According to ML-r²SCAN, NiTi4 in Immm has a resistivity times mean free path along worst axis of 22.6 ×10⁻¹⁶ Ω m².
According to ML-r²SCAN, Al4Mg2CaAsC in No. 5 has a resistivity times mean free path along worst axis of 46.1 ×10⁻¹⁶ Ω m².
At the ML-r²SCAN level, La4Ag2Pd in No. 65 shows a resistivity times mean free path along worst axis of 25.9 ×10⁻¹⁶ Ω m².
At the ML-r²SCAN level, RhTi6Si2 in No. 189 shows a resistivity times mean free path along worst axis of 33.6 ×10⁻¹⁶ Ω m².
According to ML-r²SCAN, Cu37Ca2Sr8 in No. 8 has a resistivity times mean free path along worst axis of 26.6 ×10⁻¹⁶ Ω m².
At the ML-r²SCAN level, Sn2Ru2BaB in No. 139 shows a resistivity times mean free path along worst axis of 30.5 ×10⁻¹⁶ Ω m².
According to ML-r²SCAN+rVV10, Ir3La4Te in No. 13 has a resistivity times mean free path along worst axis of 41.2 ×10⁻¹⁶ Ω m².
At the ML-r²SCAN level, Cu8Ga14ZnZr7Ge9 in No. 12 shows a resistivity times mean free path along worst axis of 38.4 ×10⁻¹⁶ Ω m².
At the ML-r²SCAN level, MgPr2Si2 in No. 127 shows a resistivity times mean free path along worst axis of 44.1 ×10⁻¹⁶ Ω m².
At the ML-r²SCAN level, Mg6Zn2AgAu in Pmmn shows a resistivity times mean free path along worst axis of 16.2 ×10⁻¹⁶ Ω m².
According to ML-r²SCAN, Ti3V5 in No. 65 has a resistivity times mean free path along worst axis of 11.7 ×10⁻¹⁶ Ω m².
At the ML-r²SCAN level, Fe2TbGe2 in No. 139 shows a resistivity times mean free path along worst axis of 22.5 ×10⁻¹⁶ Ω m².
According to ML-r²SCAN+rVV10, SbTe3Pd3Se5 in No. 12 has a resistivity times mean free path along worst axis of 32.9 ×10⁻¹⁶ Ω m².
According to ML-r²SCAN, Ni8Sr2Mn in No. 12 has a resistivity times mean free path along worst axis of 28.9 ×10⁻¹⁶ Ω m².
At the ML-r²SCAN level, Ce3Co2Zr in P4/mmm shows a resistivity times mean free path along worst axis of 21.2 ×10⁻¹⁶ Ω m².
At the ML-r²SCAN level, Sc15Si8Pd6Se7 in Imm2 shows a resistivity times mean free path along worst axis of 153 ×10⁻¹⁶ Ω m².
According to ML-r²SCAN, C2Au7Al12 in No. 174 has a resistivity times mean free path along worst axis of 40.1 ×10⁻¹⁶ Ω m².
At the ML-r²SCAN level, Mg2NiIr3Si4 in P-4m2 shows a resistivity times mean free path along worst axis of 29.2 ×10⁻¹⁶ Ω m².
At the ML-r²SCAN level, Zn2Pd3 in No. 166 shows a resistivity times mean free path along worst axis of 15.0 ×10⁻¹⁶ Ω m².
According to ML-r²SCAN, PdFe3Zn3Gd in No. 139 has a resistivity times mean free path along worst axis of 22.2 ×10⁻¹⁶ Ω m².
At the ML-r²SCAN level, ZnCu3Ca2Si4 in No. 115 shows a resistivity times mean free path along worst axis of 21.7 ×10⁻¹⁶ Ω m².
According to ML-r²SCAN+rVV10, Ce2Ag15Ru3Cl40 in P3m1 has a resistivity times mean free path along worst axis of 416 ×10⁻¹⁶ Ω m².
According to ML-r²SCAN, TiRhCuSn in P-31m has a resistivity times mean free path along worst axis of 40.7 ×10⁻¹⁶ Ω m².
According to ML-r²SCAN, YIr6Ga5 in Immm has a resistivity times mean free path along worst axis of 31.3 ×10⁻¹⁶ Ω m².